PrNiZnAl3 (P-6m2), (11-20) surface by ML-RPBE => DFT-RPBE adsorption energy E_ads of H -0.5 eV
InNaS2 (1 1 0) surface (I-42d, tetragonal) by ML-RPBE => CO adsorption energy (RPBE) -0.1 eV
Fe2Ru4Al27 (P1), (001) surface by ML-RPBE => DFT-RPBE adsorption energy E_ads of N -1.0 eV
Co2LaCa (0 0 1) surface (Amm2, orthorhombic) by an ML model of the study of adsorption in HSE06+D4 (starting from r2SCAN's structures) => adsorption energy of chlorine from HSE06 with the D4 dispersion correction -2.9 eV
SnPdFe4 (0001) surface (P3m1, trigonal) by ML-RPBE => DFT-RPBE adsorption energy E_ads of S -0.9 eV
AgBiSe2 (Fd-3m), (111) surface by an ML model of the study of adsorption in HSE06 (starting from r2SCAN+rVV10's structures) => HSE06 adsorption energy of CO -0.3 eV
Zn3V (1 1 1) surface (Pm-3m, cubic) by ML-r2SCAN meta-GGA => Ead of H using r²SCAN -0.6 eV
Ca5Ti2N6 (P4/nmm), (100) surface by an ML model of the study of adsorption in HSE06 (starting from r2SCAN+rVV10's structures) => energy of oxygen adsorption with the Heyd–Scuseria–Ernzerhof (HSE06) functional -0.6 eV
Tc2ThB2 (0 1 0) surface (Fddd, orthorhombic) by ML-RPBE => DFT-RPBE adsorption energy E_ads of H -0.8 eV
VC (P63/mmc), (10-10) surface by ML-r2SCAN meta-GGA => DFT-r2SCAN HCOO adsorption energy -2.1 eV
Ga3PdBa (0 0 1) surface (I-4m2, tetragonal) by an ML model of the study of adsorption in HSE06+D4 (starting from r2SCAN's structures) => adsorption energy of hydrogen from HSE06 with the D4 dispersion correction -0.2 eV
Ru2Bi5O12 (3 1 -2) surface (C2/m, monoclinic) by ML-RPBE => CH3 adsorption energy (RPBE) 0.5 eV